These calculated values have been blurred a little, so none is exact

approximate HSE06 run on α-quartz SiO2, one Mg atom in place of a host Si atom next to Al substituting for Si (remark: the host may rearrange around Al_Si–Mg_Si(0); the host may rearrange around Mg_Si(0)) finished: E_B (neutral) = 2.2 eV
approximate HSE06 run on α-Al2O3, Zn replacing an Al atom paired with the Al vacancy (remark: Zn_Al–v_Al(+1) can rearrange into a lower defect; Zn_Al–v_Al can rearrange into a lower defect; the host may rearrange around v_Al(+1); v_Al can rearrange into a lower defect) finished: fixed-charge binding energy for Zn_Al(0) + v_Al(+1) → Zn_Al–v_Al(+1) = 0.15 eV
approximate HSE06 run on polar orthorhombic HfO2, single N atom replacing O with substitutional Si on the Hf site as its nearest neighbour (remark: N_O–Si_Hf(-6) may not be converged; some electrons of N_O–Si_Hf(-6) may be the host's own) finished: defect-pair binding energy for N_O(-1) + Si_Hf(-2) + 3 e⁻ → N_O–Si_Hf(-6) = 0.4 eV
approximate HSE06 run on rutile TiO2, nearest-neighbor pair of the Ti vacancy and a F_O substitution (remark: sensitive to the host's soft mode; the host may rearrange around F_O–v_Ti(+1); F_O–v_Ti can rearrange into a lower defect; the host may rearrange around v_Ti(0)) finished: binding energy of the +1 complex = 0.61 eV
approximate HSE06 run on β-Si3N4, C_N substitution paired with C substituting for N finished: complex binding energy with E_F at mid-gap = 0.62 eV
approximate HSE06 run on wurtzite GaN, 1NN complex of Sc at a site normally held by Ga with Ca substituting for Ga finished: binding energy of the neutral pair = 0.24 eV
approximate HSE06 run on Si-I, nearest-neighbor pair of a C interstitial and an Al atom occupying a Si site (remark: Al_Si–C_i can rearrange into a lower defect) finished: binding energy in the neutral charge state = 1.38 eV
approximate HSE06 run on hexagonal BN, nearest-neighbour pair of the Al-on-B substitution and the B monovacancy (remark: Al_B–v_B(0) has rearranged away from the named sites; v_B can rearrange into a lower defect) finished: binding energy at E_F = mid-gap = 1.58 eV